Rough figures, taken from calculations and perturbed at random

approximate DFT-HSE06 predicts that Si on Hf's site next to interstitial O in monoclinic HfO2 (P21/c) has a transition level above valence band (+2/+1) of 0.47 eV.